Estimated by a model fitted to DFT

surrogate HSE predicts that the calcium-tin pair (Ca(Al)–Sn(Al)) in sapphire (alumina) (remark: shallow levels aren't counted) has a (0/−2) defect level below the bottom of the conduction band of 1.9 eV.

ML-estimated HSE predicts that the aluminum-copper pair (Al(Si)–Cu(Si)) in α-quartz silica (remark: shallow levels aren't counted) has a (−3/−4) defect level below the bottom of the conduction band of 1.94 eV.

ML-estimated HSE gives the complex formed by a Mn atom occupying an Y lattice site and a Mn atom occupying an Y lattice site in C-type Y2O3 (remark: shallow levels aren't counted) a (−2/−3) defect level below the bottom of the conduction band of 0.14 eV.

ML-estimated HSE gives W on B's site next to interstitial Fe in BN in F-43m (remark: shallow levels aren't counted) a (0/−1) defect level below the bottom of the conduction band of 0.88 eV.

estimated HSE gives C on Al's site next to Sn on La's site in rhombohedral LaAlO3 in R-3c (remark: shallow levels aren't counted) a (+4/+3) defect level below the bottom of the conduction band of 5.15 eV.

surrogate HSE predicts that the gallium-tungsten pair (Ga(C)–W(C)) in 4H-silicon carbide (remark: shallow levels aren't counted) has a (0/−1) defect level below the bottom of the conduction band of 0.34 eV.

ML-HSE predicts that the sulfur-antimony pair (S(As)–Sb(Ga)) in gallium arsenide (GaAs) (remark: shallow levels aren't counted) has a (+2/+1) defect level below the bottom of the conduction band of 0.61 eV.

surrogate HSE predicts that the arsenic-chlorine pair (As(O)–Cl(O)) in zinc oxide (ZnO) (remark: shallow levels aren't counted) has a (+2/+1) defect level below the bottom of the conduction band of 1.95 eV.